Neural-network predictions (not calculations):

Mn-Zn-Ga-Ag compound MnZn$_{6}$Ga$_{2}$Ag$_{4}$ (#65) by ML-r2SCAN => sunlight absorbed by an opaque piece 25.1 %
La-Pd-Zn compound La$_{8}$PdZn$_{2}$ (#12) by ML-r2SCAN => sunlight absorbed by an opaque piece 32.8 %
Ba$_{3}$RhAs$_{3}$ (barium rhodium arsenide) (#194) by ML-r2SCAN => sunlight absorbed by an opaque piece 64.4 %
La-Zn-Al compound La$_{3}$Zn$_{9}$Al$_{2}$ (#71) by ML-r²SCAN+rVV10 => sunlight absorbed by an opaque piece 35.8 %
Ca5Ni2Sn8Ge6Ir8 (Pm) by ML-r2SCAN => sunlight absorbed by an opaque piece 46.0 %
La2DyAg6 (P6/mmm) by ML-r2SCAN => sunlight absorbed by an opaque piece 32.2 %
Sr$_{2}$Ni$_{4}$SnAs$_{3}$ (strontium nickel tin arsenide) (#115) by ML-r2SCAN => sunlight absorbed by an opaque piece 44.4 %
Nb-Ag-Zn compound NbAgZn$_{2}$ (#123) by ML-r2SCAN => sunlight absorbed by an opaque piece 39.9 %